Estimates from a network trained on simulations

ML-r2SCAN+rVV10 run on KNa2PbI3Cl2 [#189] finished: enthalpy of formation = -1.5 eV per atom
ML-r2SCAN+rVV10 run on SrBi2BHO7 [#5] finished: enthalpy of formation = -1.9 eV per atom
ML-r²SCAN run on Li2TbHoO4 [#65] finished: enthalpy of formation = -3.2 eV per atom
ML-r²SCAN run on SrLaIn6 [#25] finished: enthalpy of formation = -0.5 eV per atom
ML-r²SCAN run on Mn6RuPt [#200] finished: enthalpy of formation = -0.3 eV per atom
ML-r²SCAN run on ScV8Se14S2 [#25] finished: enthalpy of formation = -1.0 eV per atom
ML-r²SCAN run on Zn27Fe18Pt5Rh [#160] finished: enthalpy of formation = -0.1 eV per atom
ML-r²SCAN run on Sr8AlCoAu2 [#123] finished: enthalpy of formation = -0.2 eV per atom
ML-r2SCAN+rVV10 run on S9H12N4O3 [#2] finished: enthalpy of formation = -0.4 eV per atom
ML-r2SCAN+rVV10 run on Sn2AlBi2 [#72] finished: enthalpy of formation = 0.1 eV per atom
ML-r²SCAN run on TaNbAl4Pt18 [#187] finished: enthalpy of formation = -0.7 eV per atom
ML-r2SCAN+U run on CrRhSnO6 [#102] finished: enthalpy of formation = -1.6 eV per atom
ML-r2SCAN+rVV10 run on Li15Hf15Si6Sn9Sb5 [P3m1] finished: enthalpy of formation = -0.6 eV per atom
ML-PBE0 run on Ba2LaLuNbCuO9 [#2] finished: enthalpy of formation = -2.8 eV per atom
ML-r2SCAN+rVV10 run on C6H8N2O4S [#11] finished: enthalpy of formation = -0.4 eV per atom
ML-r2SCAN+rVV10 run on ZrCdSn3Hg2S6 [Imma] finished: enthalpy of formation = -0.6 eV per atom